Task: estimate the ML-r2SCAN result for an amorphous SiO2/HfO2 gate stack with 75% V–25% Y oxide dipole layer (remark: a learned potential made the glass; this method failed a lab check; the HfO2 is largely crystalline).
Answer: ΔV_th -0.22 V

Task: estimate the ML-r2SCAN result for amorphous SiO2/HfO2 with an oxide layer of 75% B and 25% V (remark: a learned potential made the glass; this method failed a lab check; the HfO2 is largely crystalline).
Answer: ΔV_th -0.16 V

Q: What does ML-r2SCAN give for an amorphous SiO2/HfO2 gate stack with 75% Ba–25% Li oxide dipole layer (remark: a learned potential made the glass; this method failed a lab check; the HfO2 is largely crystalline)?
A: The ΔV_th is -1.30 V.

Q: What does ML-r2SCAN give for amorphous SiO2/HfO2 with an oxide layer of Al (remark: a learned potential made the glass; this method failed a lab check; the HfO2 is largely crystalline)?
A: The ΔV_th is 0.20 V.

Task: estimate the ML-r2SCAN result for an amorphous SiO2/HfO2 gate stack with 75% V–25% Ba oxide dipole layer (remark: a learned potential made the glass; this method failed a lab check; the HfO2 is largely crystalline).
Answer: ΔV_th -0.59 V

Q: What does ML-r2SCAN give for an amorphous SiO2/HfO2 gate stack with 75% Gd–25% V oxide dipole layer (remark: a learned potential made the glass; this method failed a lab check; the HfO2 is largely crystalline)?
A: The ΔV_th is -0.34 V.

Q: What does ML-r2SCAN give for an amorphous SiO2/HfO2 gate stack with 75% Sr–25% Ga oxide dipole layer (remark: a learned potential made the glass; this method failed a lab check; the HfO2 is largely crystalline)?
A: The ΔV_th is -0.89 V.

Q: What does ML-r2SCAN give for amorphous SiO2/HfO2 with an oxide layer of 75% Cs and 25% Nb (remark: a learned potential made the glass; this method failed a lab check; the HfO2 is largely crystalline)?
A: The ΔV_th is -1.73 V.

Task: estimate the ML-r2SCAN result for an amorphous SiO2/HfO2 gate stack with 75% W–25% C oxide dipole layer (remark: a learned potential made the glass; this method failed a lab check; the HfO2 is largely crystalline).
Answer: ΔV_th -0.27 V

Q: What does ML-r2SCAN give for an amorphous SiO2/HfO2 gate stack with 50% Ge–50% W oxide dipole layer (remark: a learned potential made the glass; this method failed a lab check; the HfO2 is largely crystalline)?
A: The ΔV_th is -0.20 V.

Task: estimate the ML-r2SCAN result for amorphous SiO2/HfO2 with an oxide layer of 50% Dy and 50% Zr, at 10.9×10¹⁴ cations/cm² (remark: a learned potential made the glass; this method failed a lab check; the HfO2 is largely crystalline).
Answer: ΔV_th -0.23 V

Q: What does ML-r2SCAN give for an amorphous SiO2/HfO2 gate stack with 50% Lu–50% Be oxide dipole layer (remark: a learned potential made the glass; this method failed a lab check; the HfO2 is largely crystalline)?
A: The ΔV_th is -0.14 V.

Task: estimate the ML-r2SCAN result for an amorphous SiO2/HfO2 gate stack with 75% Tc–25% Te oxide dipole layer (remark: a learned potential made the glass; this method failed a lab check; the HfO2 is largely crystalline).
Answer: ΔV_th -0.34 V

Task: estimate the ML-r2SCAN result for amorphous SiO2/HfO2 with an oxide layer of 75% Ga and 25% V (remark: a learned potential made the glass; this method failed a lab check; the HfO2 is largely crystalline).
Answer: ΔV_th 0.08 V

Task: estimate the ML-r2SCAN result for an amorphous SiO2/HfO2 gate stack with 50% Tc–50% Tb oxide dipole layer (remark: a learned potential made the glass; this method failed a lab check; the HfO2 is largely crystalline).
Answer: ΔV_th -0.28 V

Q: What does ML-r2SCAN give for an amorphous SiO2/HfO2 gate stack with 75% V–25% Li oxide dipole layer (remark: a learned potential made the glass; this method failed a lab check; the HfO2 is largely crystalline)?
A: The ΔV_th is -0.52 V.

Task: estimate the ML-r2SCAN result for amorphous SiO2/HfO2 with an oxide layer of 75% Ti and 25% In (remark: a learned potential made the glass; this method failed a lab check; the HfO2 is largely crystalline).
Answer: ΔV_th -0.09 V

Q: What does ML-r2SCAN give for an amorphous SiO2/HfO2 gate stack with 75% Nb–25% Pm oxide dipole layer (remark: a learned potential made the glass; this method failed a lab check; the HfO2 is largely crystalline)?
A: The ΔV_th is -0.23 V.

Task: estimate the ML-r2SCAN result for an amorphous SiO2/HfO2 gate stack with 75% Pb–25% P oxide dipole layer (remark: a learned potential made the glass; this method failed a lab check; the HfO2 is largely crystalline).
Answer: ΔV_th -0.86 V

Task: estimate the ML-r2SCAN result for an amorphous SiO2/HfO2 gate stack with 75% Zr–25% Sr oxide dipole layer (remark: a learned potential made the glass; this method failed a lab check; the HfO2 is largely crystalline).
Answer: ΔV_th -0.42 V

Task: estimate the ML-r2SCAN result for an amorphous SiO2/HfO2 gate stack with 75% Ca–25% P oxide dipole layer (remark: a learned potential made the glass; this method failed a lab check; the HfO2 is largely crystalline).
Answer: ΔV_th -0.71 V

Task: estimate the ML-r2SCAN result for amorphous SiO2/HfO2 with an oxide layer of 50% Ce and 50% Sm (remark: a learned potential made the glass; this method failed a lab check; the HfO2 is largely crystalline).
Answer: ΔV_th -0.48 V

Task: estimate the ML-r2SCAN result for an amorphous SiO2/HfO2 gate stack with 75% Ac–25% Pb oxide dipole layer (remark: a learned potential made the glass; this method failed a lab check; the HfO2 is largely crystalline).
Answer: ΔV_th -0.76 V

Q: What does ML-r2SCAN give for a stack with Tl oxide between amorphous SiO2 and amorphous HfO2 at a coverage of 3.6×10¹⁴ cations/cm² (remark: a learned potential made the glass; this method failed a lab check; the HfO2 is largely crystalline)?
A: The ΔV_th is -1.16 V.